All results below come from a machine-learned surrogate that estimates what the named method would give; none is a calculation or measurement. Some random noise has been added.

The neutral-state binding energy for a complex of a single Cl interstitial and a vacancy left by a missing N atom at nearest-neighbour separation in GaN (P63mc), according to surrogate HSE06, is 7.68 eV.
Surrogate HSE06 pair stabilization energy (energy saved by combining two neutral defects into a neutral complex) for anatase TiO2 containing a single Hf atom replacing Ti and a single Al interstitial as nearest neighbours: 0.9 eV.
The value we adopt for the surrogate HSE06 pair dissociation energy (energy needed to split the neutral pair into isolated neutral defects) of one Ag atom in an interstitial position immediately neighbouring Re at a site normally held by Sr in SrTiO3 (I4/mcm) is 3.2 eV.
Entry for substitutional Cr on the Sr site immediately neighbouring Sb occupying one O site in tetragonal SrTiO3: surrogate HSE06 neutral-state binding energy = 5.42 eV.
Here the defect-pair binding energy (all species neutral, positive for attraction) for the 1NN complex of an adsorbed Al atom with the As-on-Mo substitution in monolayer MoSe2 is given by surrogate HSE06 as about 2.8 eV.
The surrogate HSE06 functional places the pairing energy (isolated neutral defects minus neutral pair, positive if bound) for a pair of adjacent defects in zinc-blende ZnSe comprising an extra Ta atom between lattice sites and one W atom in an interstitial position at about 2.72 eV.
Surrogate HSE06 pairing energy (isolated neutral defects minus neutral pair, positive if bound) for the first-neighbour pair formed by Au substituting for Ga and C on the Ga sublattice in wurtzite GaN: about 3.50 eV.
